Rough figures, taken from calculations and perturbed at random

At the approximate r2SCAN level, C migration by the interstitial mechanism in Al2O3 (R-3c) (corundum, charge -2) shows a diffusion barrier (in all three dimensions) of 2.52 eV. At the approximate HSE06 level, a nearest-neighbor pair of a vacant oxygen site and substitutional magnesium on the aluminum sublattice in rhombohedral LaAlO3 shows a +1/0 ionization level above the VBM of 3.71 eV. At the approximate HSE06 level, the nearest-neighbour configuration of the Zr-on-Al substitution and C on the N sublattice in wurtzite AlN shows an energy lowering upon pairing, C_N(-1) + Zr_Al(+1) → C_N–Zr_Al(0) of 0.51 eV. At the approximate r2SCAN level, interstitial Pd atoms in charge state +2 in monoclinic ZrO2 shows a migration barrier (within the (1 0 0) plane) of 3.05 eV.